# Estimates from a network trained on simulations for real and hypothetical materials (not calculations)

We ran ML-r2SCAN on a neutral Pb-site vacancy in Sr7PbTa32O88 (P312) (Pb-rich chemical potentials) and found that its defect formation energy is 5.36 eV. We ran ML-r2SCAN with HSE06 band edges on a Mo2N/3C-SiC(110) Schottky junction (remark: this method failed a lab check) and found that its electron barrier is 0.54 eV. We ran ML-r2SCAN on Ce4Bi3S (Cmmm) and found that its resistivity at 300 K is 67 μΩ cm. When the (01-12) surface of SrMnO3 (R-3m) (from the bulk band edges) is calculated with ML-r2SCAN+U, the ionization potential is 5.26 eV. When Lu2TiO5 (Cmc2_1) is calculated with ML-r2SCAN, quasi-harmonic to first order, the mean linear thermal expansion at 300 K by r2SCAN is 4.9 10⁻⁶/K. We ran ML-r2SCAN on Ti5W2Cr2 (P4/mbm) and found that its plasma frequency is 2.89 eV. We ran ML-r2SCAN on amorphous Si75H20Mo5 (remark: a learned potential made the glass; the modulus is about 15% above a fully relaxed glass's) and found that its Young's modulus is 79 GPa. We ran an ML model of a dielectric-dependent hybrid with spin–orbit coupling on the SrxCa1−xTiO3 (x = 0.5)–BaxSr1−xZrO3 (x = 0.5) heterointerface, (001) orientation, at the in-plane lattice constant of Ba0.5Ca0.5HfO3 (remark: this method failed a lab check) and found that its hole barrier from the first layer into the second is 0.82 eV.